Surrogate-model predictions

| formula | method | remark | work of separation [J/m^2] |
|---|---|---|---|
| rhombohedral Ga2O3(10-11) covered by WP2(021) | ML-r²SCAN+rVV10 | this method failed a lab check: work of separation | 1.5 |
| Pbcn Mo2C(111) on I41/a CaWO4(101) | ML-r²SCAN+rVV10 | this method failed a lab check: work of separation | 1.4 |
| Rh2P(110) covered by ScGe2(021) | ML-r²SCAN+rVV10 | - | 2.7 |
| RbH(110) covered by PdCoO2(0001) | ML-r²SCAN+rVV10 | this method failed a lab check: work of separation | 1.7 |
| Au(001) bonded to BeO(10−10) | ML-r²SCAN+rVV10 | this method failed a lab check: a work of adhesion's change between two substrates | 0.6 |
| TiB2(0001) covered by HfB2(0001) | ML-r²SCAN+rVV10 | - | 9.5 |
| RbNdSe2(10-14) covered by RbTbSe2(10-14) | ML-r²SCAN+rVV10 | - | 1 |
| Al3Sc(111) bonded to diamond-type C(111) | ML-r²SCAN+rVV10 | this method failed its lab check | 1.2 |
| DyH2(111) covered by CoPt(001) | ML-r²SCAN+rVV10 | - | 2.9 |
| P-43m Cu3VSe4(110) on P63/mmc WS2(0001) | ML-r²SCAN+rVV10 | - | 0.4 |
| Ti5Si3(10-10) covered by Ta6S(001) | ML-r²SCAN+rVV10 | - | 4.1 |
| Mo3Ge(111) covered by V3Ge(111) | ML-r²SCAN+rVV10 | - | 5.2 |